Rough figures, taken from calculations and perturbed at random

GaN, manganese–carbon defect pair (Mn_{Ga}–C_{N}) by approximate HSE06 hybrid DFT -> transition level below conduction band (0/-1) 1.84 eV
4H-SiC, chlorine–boron defect pair (Cl_{C}–B_{Si}) by approximate HSE06 hybrid DFT -> transition level below conduction band (+1/0) 0.46 eV